Estimated by a model fitted to DFT

estimated r2SCAN+rVV10 run on film of C2/m TaSb2(10-1) on R-3 ZnPtF6(01-12) (remark: this method failed a lab check: work of separation) finished: work of interfacial separation = 0.66 J/m2